Estimated by a model fitted to DFT

According to ML-estimated HSE06, Li on Al's site next to Ta on Al's site in α-Al2O3 has a charge-neutral pair binding energy of 10.14 eV.
According to surrogate HSE06, a complex of one Be atom in place of a host Zr atom and the La-on-Zr substitution at nearest-neighbour separation in monoclinic ZrO2 (P21/c) has a pair binding energy at total charge 0 of 1.74 eV.
At the estimated HSE06 level, Li at a Ga site paired with Sb substituting for Ga in β-Ga2O3 shows a binding energy (positive if they attract) (Li_Ga(-1) + Sb_Ga(+2) → Li_Ga–Sb_Ga(+1)) of 1.2 eV.
According to ML-HSE06, interstitial K next to interstitial K in polar orthorhombic HfO2 (Pca21) has a defect-pair binding energy for K_i(+1) + K_i(+1) → K_i–K_i(+2) of -0.07 eV.
According to ML-predicted HSE06, the nearest-neighbour pair of Te occupying one O site and Mo substituting for In in bixbyite In2O3 (Ia-3) has a binding energy (positive if they attract) (Mo_In(+1) + Te_O(0) → Mo_In–Te_O(+1)) of 0.51 eV.
At the ML-HSE06 level, substitutional Te on the C sublattice beside B substituting for C in 4H-SiC shows an energy lowering upon pairing, B_C(-1) + Te_C(0) → B_C–Te_C(-1) of 0.42 eV.
At the ML-estimated HSE06 level, a complex of gallium substituting for titanium and indium replacing a titanium atom in rutile TiO2 (P42/mnm) shows a stabilization energy of the pair in Ga_Ti(0) + In_Ti(+1) → Ga_Ti–In_Ti(+1) of 0.5 eV.
According to surrogate HSE06, interstitial F next to interstitial O in α-quartz SiO2 has a binding energy (positive if they attract) (F_i(-1) + O_i(0) → F_i–O_i(-1)) of 0.91 eV.
According to ML-HSE06, In on the Ga sublattice as a nearest neighbour of Ag at a site normally held by Ga in wurtzite GaN (P63mc) has a pair binding energy at total charge -1 of 0.02 eV.
At the estimated HSE06 level, Cd substituting for Hf and one In atom in place of a host Hf atom side by side in Hf0.5Zr0.5O2 in hafnia's polar orthorhombic form, with Hf and Zr in alternate (001) planes shows an energy gain upon Cd_Hf(-2) + In_Hf(-1) → Cd_Hf–In_Hf(-3) of -0.23 eV.